Properties predicted by machine learning for possibly hypothetical materials (not calculations)

Calculations on a CuCo$_2$S$_4$(110) slab [Fd$\bar{3}$m, No. 227] with ML-r2SCAN yield a workfunction of 5.46 eV. With ML-r2SCAN+rVV10, we obtain for Ge2TeMoS3 [P4/mbm] a G-modulus of 30.1 GPa. With ML-r2SCAN+rVV10, we obtain for Ga(010) on BeO(10−10) (wurtzite structure) (remark: this method failed a lab check) an interfacial cleavage energy of 0.38 J/m^2. Calculations on amorphous Zn86Si14 oxynitride with 50% N with ML-r2SCAN (remark: a learned potential made the glass) yield a static k value of 13.0. With ML-r2SCAN+rVV10, we obtain for L12 VIr$_3$ (111) covered by perovskite CaSnO$_3$ (001) (remark: this method failed a lab check) a work of separation (WoS) of 3.16 J/m^2. With ML-r2SCAN+rVV10 with HSE06 band edges, we obtain for I41/amd Sn(110) on P4/nmm ThOTe(001) (remark: this method failed a lab check) a Schottky barrier to the conduction band of -0.08 eV. With ML-r2SCAN with HSE06 band edges, we obtain for Sb on the Ba site in BaSb$_2$ [P2$_1$/c, No. 14] (remark: further charges may be stable) a (1+/0) thermodynamic transition level above the valence band edge of 0.41 eV. Calculations on a-GeSbSe (atomic ratio Ge:Sb:Se = 29:10:61) with ML-r2SCAN+D3 (remark: a learned potential made the glass) yield a per-atom formation energy of -0.18 eV atom⁻¹.